Estimates, from a fitted model

Columns: ML-estimated compression modulus [GPa]; ML-estimated shear modulus G [GPa]
SbH7C3NO6, 15.9, 8.9
C4Cl2S3, 10.2, 5.2
Lu2Ir0.1Ru1.9O7, 205, 84
ZnBr2O6 (P21), 19.5, 14.5
AuPb (Pm-3m), 65, 16.7
TaLa3O7, 124, 70
Sr(CoSb3)4, 91, 54
Ba3KN, 9.9, 3.76
Er6Si8Pb3O28, 118, 55
LuAlAu2, 124, 26.6
Li0.1Ni0.9O, 180, 87
MnSmLiGe2, 73, 48.7
Se0.94S0.06F2, 14.7, 6.8
ZnH4SO6, 39.4, 19.2
NbSiO, 198, 121
Sn2Tl2Se5 (C2/c), 21.7, 12.1